Estimated by a model fitted to DFT

crystal	method	remark	work of separation [J/m²]
Cr2AlC(0001)/InGaN2(010) [wurtzite (10-10)] interface	ML-predicted r2SCAN+rVV10	this method failed a lab check: work of separation	3.2